Surrogate-model predictions

With ML-estimated r2SCAN+rVV10, we obtain for the LaRh(010)/tetragonal HfO2(100) interface (remark: this method failed a lab check: work of separation) an interface separation energy of 1.34 J m⁻². Calculations on the ThN(111)/ilmenite-type CaSnO3(0001) interface with ML-estimated r2SCAN+rVV10 (remark: this method failed a lab check: work of separation) yield an interface separation energy of 3.68 J m⁻². With ML-estimated r2SCAN+rVV10, we obtain for the Pd(110)/Ba2MgWO6(110) interface (remark: this method failed a lab check: work of separation) an interface separation energy of 1.37 J m⁻². Calculations on Cmcm YGe3(010) on P63/mmc ZrNi3(10-10) with ML-estimated r2SCAN+rVV10 yield an interface separation energy of 3.38 J m⁻². With ML-estimated r2SCAN+rVV10, we obtain for the CaIr2P2(0001)/LuPO4(100) interface an interface separation energy of 1 J m⁻². With ML-estimated r2SCAN+rVV10, we obtain for Zr(0001)/Pt-terminated PtCoO2(0001) (delafossite type) (remark: this method has passed no lab check, and failed one on pairs that react) a work of interfacial separation per unit area of 6.91 J m⁻². Calculations on the FeSn(20-21)/Cu2CdSiSe4(010) interface with ML-estimated r2SCAN+rVV10 (remark: this method failed a lab check: work of separation) yield an interface separation energy of 0.82 J m⁻². With ML-estimated r2SCAN+rVV10, we obtain for the Bi2MgO6(100)/ErAuSn(110) interface an interface separation energy of 4.13 J m⁻². Calculations on the AuZn(110)/FeRh(111) interface with ML-estimated r2SCAN+rVV10 yield an interface separation energy of 2.82 J m⁻². With ML-estimated r2SCAN+rVV10, we obtain for the Ta5B6(010)/KCuO2(010) interface (remark: this method failed a lab check: work of separation) an interface separation energy of 0.45 J m⁻². With ML-estimated r2SCAN+rVV10, we obtain for the Sr3SiO(100)/SiGe(110) interface an interface separation energy of 1.48 J m⁻². With ML-estimated r2SCAN+rVV10, we obtain for the Nb3Au(111)/NbRh3(100) interface an interface separation energy of 4.68 J m⁻². Calculations on the Pt3Te4(0001)/K2SnCl6(100) interface with ML-estimated r2SCAN+rVV10 (remark: this method failed a lab check: work of separation) yield an interface separation energy of 0.16 J m⁻². With ML-estimated r2SCAN+rVV10, we obtain for the bcc W(110)/Ir2Si(001) interface an interface separation energy of 4.91 J m⁻². With ML-estimated r2SCAN+rVV10, we obtain for the Ta2B(001)/Cu2ZnSiTe4(001) interface (remark: this method failed a lab check: work of separation) an interface separation energy of 2.99 J m⁻². With ML-estimated r2SCAN+rVV10, we obtain for the VTc(110)/MnPS3(001) interface (remark: this method failed a lab check: work of separation) an interface separation energy of 2.09 J m⁻². With ML-estimated r2SCAN+rVV10, we obtain for the Zn2SnO4(010) [spinel (110)]/Xe(110) interface an interface separation energy of 0.26 J m⁻². Calculations on the ZrTe2(0001)/BaSnO3(100) interface with ML-estimated r2SCAN+rVV10 (remark: this method failed a lab check: work of separation) yield an interface separation energy of 0.37 J m⁻². Calculations on the YSe(100)/RuO2(100) interface with ML-estimated r2SCAN+rVV10 yield an interface separation energy of 3.19 J m⁻². With ML-estimated r2SCAN+rVV10, we obtain for Pm-3m Ti3AlC(100) on I4/mmm Bi2O2Te(103) (remark: this method failed a lab check: work of separation) an interface separation energy of 2.52 J m⁻². Calculations on the Sm2O2S(0001)/La3TaO7(110) interface with ML-estimated r2SCAN+rVV10 yield an interface separation energy of 1.17 J m⁻². With ML-estimated r2SCAN+rVV10, we obtain for Fm-3m Al(110) on Fm-3m Co2FeSi(111) an interface separation energy of 4.19 J m⁻². Calculations on the CoSi2(110)/K3OI(110) interface with ML-estimated r2SCAN+rVV10 (remark: this method failed a lab check: work of separation) yield an interface separation energy of 0.59 J m⁻². Calculations on the RhTe(10-10)/V3Si(110) interface with ML-estimated r2SCAN+rVV10 yield an interface separation energy of 3.76 J m⁻². With ML-estimated r2SCAN+rVV10, we obtain for Be(0001) on SrF2(110) (fluorite structure) (remark: this method failed a lab check: a work of adhesion's change between two substrates) a work of interfacial separation per unit area of 0.31 J m⁻². With ML-estimated r2SCAN+rVV10, we obtain for Pnma ZrPtGe(001) on Fm-3m RbCl(100) (remark: this method failed a lab check: work of separation) an interface separation energy of 0.5 J m⁻². With ML-estimated r2SCAN+rVV10, we obtain for the MgPd(100)/HfN(100) interface an interface separation energy of 3.3 J m⁻². With ML-estimated r2SCAN+rVV10, we obtain for the Ta2GaC(0001)/Nb(110) interface an interface separation energy of 5.4 J m⁻². With ML-estimated r2SCAN+rVV10, we obtain for P63/mcm Zr5Al3C(10-10) on P63/mmc PtSn(10-10) an interface separation energy of 2.69 J m⁻². With ML-estimated r2SCAN+rVV10, we obtain for the PbF2(110)/Cu2WS4(001) interface an interface separation energy of 0.24 J m⁻². Calculations on NiAl(110)/YAlO3(100) (orthorhombic perovskite type) with ML-estimated r2SCAN+rVV10 (remark: this method failed a lab check: a work of adhesion's change between two substrates) yield a work of interfacial separation per unit area of 1.41 J m⁻². With ML-estimated r2SCAN+rVV10, we obtain for P63/mmc Zr(0001) on P-3m1 SrMg2Bi2(0001) (remark: this method failed a lab check: work of separation) an interface separation energy of 1.66 J m⁻².